# Machine-learning estimates for real and hypothetical materials (not first-principles results)

ML-DFT (r2SCAN) run on In3Te4 [#166], (01-18) facet finished: surface formation energy = 0.2 J/m^2
ML-r2SCAN+rVV10 with HSE06 band edges run on ZnGa2Se4(100) with a fcc Co(111) overlayer (remark: this method failed a lab check) finished: n-type Schottky barrier = 1.4 eV